V3Y2 (C2/m); ML-DFT (r2SCAN); modulus of elasticity in shear: 30 GPa
ZnCdSe (25% Zn)/InGaP (31.25% In) heterojunction (substrate: InP(001)); ML-HSE06 + SOC (remark: this method failed a lab check); valence band offset of the first layer with respect to the second layer: -0.5 eV
LaAgSrSe2S (Cmcm); ML-DFT (r2SCAN); electron effective mass: 0.8 m₀
Mg2CdSb6 (I4122), (110) surface, from the bulk band edges; ML-hybrid DFT (HSE06); E_vac − E_VBM: 4.8 eV
Pnma Nd2S3(100)/I-42d AgAlTe2(101) heterojunction; ML-r2SCAN+rVV10 with HSE06 band edges (remark: 4f levels left out); valence band offset of the film with respect to the substrate: -1.1 eV
Nb4Ba4O11 (P4/mmm); ML-DFT (r2SCAN); bulk elastic modulus: 167 GPa
ZrTi2SiNi3Ge2 (F-43m); ML-DFT (r2SCAN); average linear thermal expansion coefficient at 300 K: 8 ppm/°C
fcc gold, single silicon impurity atom; ML-DFT (r2SCAN); solution enthalpy referenced to the pure solute element: 1.0 eV
amorphous Pb42Mo28La22W8 oxide; ML-DFT (r2SCAN) (remark: a learned potential made the glass); static dielectric constant: 18
59.2Al2O3-33.3CaO-7.5B2O3 glass (mol%); ML-r2SCAN+rVV10 (remark: a learned potential made the glass); formation energy E_f: -3.2 eV/atom
glassy Fe75Ta15B6Si4; ML-DFT (r2SCAN) (remark: a learned potential made the glass); formation energy E_f: 0.1 eV/atom
Nb2NiCaN4 (Cmcm); ML-DFT (r2SCAN); ħω_p: 1.9 eV